| Compound | Space group | System | Method | Result |
|---|---|---|---|---|
| PdGeSe | Pca21 | (010) surface | an ML model of the study of adsorption in HSE06 (starting from r²SCAN+rVV10's structures) | adsorption energy E_ads of S at the HSE06 level 0.68 eV |
| Pd₅Cu₂Au₅ (132̄) | C2/m | - | ML-r2SCAN meta-GGA | γ_surf 1.30 J/m2 |